Properties predicted by machine learning for known or invented materials (not simulated directly):

ML-HSE run on C3H8BaVO7P (P21) finished: estimated band-gap energy = 4.11 eV
ML-HSE run on Mg7ZnV8O16 (magnesium zinc vanadium oxide) (P-1) finished: estimated band-gap energy = 2.67 eV